Estimates from a network trained on simulations.

Within ML-r²SCAN, the (001) surface of CaBeF4 (I41/a) is found to have an E_surf of 0.6 J m-2.
PdFeCo₃Al(013) (#38) was studied in ML-r²SCAN, where its E_surf equals 2.1 J m-2.
Hf₁₁N₁₂(010) (#2) was studied in ML-r2SCAN+rVV10, where its E_surf equals 1.9 J m-2.
Within ML-r²SCAN, Sr₃La₈Ga₁₆Th₅F₄₈(100) (#121) is found to have an E_surf of 0.3 J m-2.
Fe₂Se₂S(0001) (#166) was studied in ML-r2SCAN+rVV10, where its E_surf equals 0.2 J m-2.
TiNbB₄(105) (#71) was studied in ML-r²SCAN, where its E_surf equals 2.8 J m-2.
The (112) surface of Ta5SnB2 (I4/mcm) was studied in ML-r²SCAN, where its E_surf equals 2.7 J m-2.
The (100) surface of Ca2Pd (I4/mcm) was studied in ML-r²SCAN, where its E_surf equals 0.7 J m-2.